# Properties predicted by machine learning for possibly hypothetical materials (not simulated directly)

bilayer Ta2NiS6 by ML-r2SCAN+rVV10 (remark: this method failed a lab check) -> work of adhesion 0.33 J/m^2
2L-La₂GeI₂ (SG 166) by ML-r2SCAN+rVV10 (remark: this method failed a lab check) -> work of adhesion 0.20 J/m^2
two-layer AgCSO₃F₃ slab by ML-r2SCAN+rVV10 (remark: this method failed a lab check) -> work of adhesion 0.15 J/m^2
two-layer Ni₃Te₂ slab by ML-r2SCAN+rVV10 (remark: this method failed a lab check) -> work of adhesion 0.53 J/m^2
two-layer SbCoTe₄ slab by ML-r2SCAN+rVV10 (remark: this method failed a lab check) -> work of adhesion 0.46 J/m^2
two-layer AuOsSe₄ slab by ML-r2SCAN+rVV10 (remark: this method failed a lab check) -> work of adhesion 0.47 J/m^2
two-layer YHCl₂ slab by ML-r2SCAN+rVV10 (remark: this method failed a lab check) -> work of adhesion 0.19 J/m^2
bilayer InOCl by ML-r2SCAN+rVV10 (remark: this method failed a lab check) -> work of adhesion 0.21 J/m^2